## BaCo2(AsO4)2 (BCAO) in P-3, Vac_{O}^{0}, O-rich
ML-r2SCAN+U results
formation enthalpy: 2.4 eV

## PtGeO4 in Cmmm, neutral O vacancy, O-rich
ML-DFT-r2SCAN results
formation enthalpy: 2.8 eV

## BaInO3 in Pm-3m, neutral O vacancy, O-rich
ML-DFT-r2SCAN results
formation enthalpy: -0.5 eV

## TiHfCa2N4 in P2/m, Vac_{N}^{0}, N-rich
ML-DFT-r2SCAN results
formation enthalpy: 2.5 eV

## Ta2S3 in C2/m, Vac_{Ta}^{0}, Ta-rich
ML-r2SCAN+rVV10 results
formation enthalpy: 2.6 eV

## MgSi2O5 in Pnna, Vac_{O}^{0}, O-rich
ML-DFT-r2SCAN results
formation enthalpy: 5.7 eV

## In3Ag in P42/mnm, Vac_{Ag}^{0}, Ag-rich
ML-DFT-r2SCAN results
formation enthalpy: 0.3 eV

## Ba2Sc2Ga4O11 in C2/c, Vac_{Sc}^{0}, Sc-rich
ML-DFT-r2SCAN results
formation enthalpy: 14.1 eV

## C2SiN in P63/mmc, Vac_{Si}^{0}, Si-rich
ML-DFT-r2SCAN results
formation enthalpy: 3.1 eV

## GeMgIn3 in I-4m2, Vac_{In}^{0}, In-rich
ML-DFT-r2SCAN results
formation enthalpy: 0.3 eV

## Mo3CuZnTa3Se5 in R3m, Vac_{Cu}^{0}, Cu-rich
ML-DFT-r2SCAN results
formation enthalpy: 0.3 eV

## Sc3Pd2Zn in P4/mmm, neutral Pd vacancy, Pd-rich
ML-DFT-r2SCAN results
formation enthalpy: 2.3 eV

## Al2Pd3Ba in P6/mmm, Vac_{Ba}^{0}, Ba-rich
ML-DFT-r2SCAN results
formation enthalpy: 2.5 eV

## Na12Li15Ag8S10 in P1, neutral S vacancy, S-rich
ML-DFT-r2SCAN results
formation enthalpy: 4.4 eV

## RbAs in P212121, Vac_{As}^{0}, As-rich
ML-DFT-r2SCAN results
formation enthalpy: 1.7 eV

## Nb7Pt3 in Im-3m, Vac_{Pt}^{0}, Pt-rich
ML-DFT-r2SCAN results
formation enthalpy: 3.8 eV

## TiY2N2 in P4/nmm, Vac_{Ti}^{0}, Ti-rich
ML-DFT-r2SCAN results
formation enthalpy: 2.7 eV

## Bi2CaO4 in Imma, Vac_{O}^{0}, O-rich
ML-DFT-r2SCAN results
formation enthalpy: 3.2 eV

## AgBa6N2 in C2/m, Vac_{N}^{0}, N-rich
ML-DFT-r2SCAN results
formation enthalpy: 1.5 eV

## V7Ta in Im-3m, Va_{V}^{0}, V-rich
ML-DFT-r2SCAN results
formation enthalpy: 2.4 eV

## GeSb4Se8 in F-43m, neutral Ge vacancy, Ge-rich
ML-r2SCAN+rVV10 results
formation enthalpy: 1.4 eV

## Ir2CoMo in Amm2, Vac_{Ir}^{0}, Ir-rich
ML-DFT-r2SCAN results
formation enthalpy: 2.5 eV

## SnAu4Pd5 in P-4m2, Vac_{Au}^{0}, Au-rich
ML-DFT-r2SCAN results
formation enthalpy: 0.9 eV

## LaCo6Sn6Pd2Ru4 in I-42m, neutral Sn vacancy, Sn-rich
ML-DFT-r2SCAN results
formation enthalpy: 2.8 eV

## RhYSr3O6 in R-3c, Vac_{Sr}^{0}, Sr-rich
ML-DFT-r2SCAN results
formation enthalpy: 6.7 eV

## Li2B2Se3S in C2, Vac_{Li}^{0}, Li-rich
ML-DFT-r2SCAN results
formation enthalpy: 2.8 eV

## Cs21K3O4 in I4/mmm, neutral O vacancy, O-rich
ML-DFT-r2SCAN results
formation enthalpy: 3.5 eV

## Ru2Sc in Cmcm, Vac_{Sc}^{0}, Sc-rich
ML-DFT-r2SCAN results
formation enthalpy: 3.8 eV

## HgTb2BaSe5 in I4/mcm, Vac_{Se}^{0}, Se-rich
ML-r2SCAN+rVV10 results
formation enthalpy: 1.2 eV

## LuScO3 in R-3c, Vac_{O}^{0}, O-rich
ML-DFT-r2SCAN results
formation enthalpy: 7.1 eV

## Ga2AlAg3Se6 in I-4, Vac_{Ag}^{0}, Ag-rich
ML-DFT-r2SCAN results
formation enthalpy: 0.7 eV

## CrVMoO7 in P-1, neutral O vacancy, O-rich
ML-DFT-r2SCAN results
formation enthalpy: 3.9 eV